Values estimated by a neural network (not simulated directly):

ML-r2SCAN+rVV10 run on amorphous Zr30.4Ba4.1Mg3O51.9N10.6 (remark: a learned potential made the glass) finished: density ρ = 5.34 g/cc
ML-r2SCAN+rVV10 run on amorphous germanium-antimony-selenium (19 at.% Ge, 13 at.% Sb and 68 at.% Se) (remark: a learned potential made the glass) finished: density ρ = 4.48 g/cc
ML-r²SCAN run on K3 S8 Sc3 Ti1 (R-3m, #166), (10-17)-oriented surface finished: surface energy γ = 0.41 J m⁻²
ML-r2SCAN+rVV10 with HSE06 band edges run on Mo(100)/KSmSe2(11-20) (R-3m) contact (remark: this method failed a lab check; 4f levels left out) finished: electron Schottky barrier = 0.43 eV
ML-r2SCAN+rVV10 run on Sr3V2O8(01-12)/Mg4Nb2O9(0001) interface, coincidence cell 2 (remark: this method failed a lab check) finished: ideal work of separation (W_sep) = 1.27 J m⁻²
ML-r2SCAN+rVV10 run on C14H10CdSe12S2 (P21/c, #14) finished: valence-band hole effective mass = 3.5 m₀
ML-r2SCAN with HSE06's shift run on amorphous Sr93Se7 oxide (remark: a learned potential made the glass; this method failed a lab check) finished: predicted Eg (Tauc) = 3.74 eV
ML-r²SCAN run on Au1 Cs3 (Cmcm, #63), (010)-oriented surface finished: vacuum work function = 1.90 eV
ML-r²SCAN run on Li4 Mn4 S7 Se1 (P-3m1, #164) finished: modulus of rigidity (G) = 34.1 GPa
ML-HSE06 run on Hg1 Se5 Sn4 (I4mm, #107) finished: predicted energy band gap = 0.00 eV
ML-r2SCAN with HSE06 band edges run on CuGaS2 (copper gallium sulfide) (I-42d, #122), Rh_{Ga} defect, growth conditions most conducive to defect formation (remark: further charges may be stable) finished: formation energy with the Fermi level at midgap = 1.15 eV
ML-r²SCAN run on ScNbN2 (P4/mmm), neutral Sc vacancy, Sc-rich finished: E_form = 3.42 eV